an ML model of the study of adsorption in HSE06+D4 (starting from r2SCAN's structures) gives SnCuCe(11-20) (P63/mmc) an OH adsorption energy (HSE06+D4) of -2.1 eV.